Estimates for ideal, clean interfaces

Ta4N5 (001) (I4/m) deposited on ZrSiS (001) (P4/nmm) was studied in ML-r²SCAN+rVV10, where its work of separation per unit area equals 1.44 J m⁻².
Within ML-r²SCAN+rVV10, Ccce AuSn4(010) on P4/mmm BaNb4O6(001) is found to have a work of separation per unit area of 0.78 J m⁻².
Within ML-r²SCAN+rVV10, Li2AgSb (110) (F-43m) deposited on La2SiO5 (010) (P2_1/c) is found to have a work of separation per unit area of 1.14 J m⁻².
Within ML-r²SCAN+rVV10, P63/mmc Pt2B(10-10) on Cmc21 Ge2ON2(100) (remark: this method failed a lab check: work of separation) is found to have a work of separation per unit area of 2.76 J m⁻².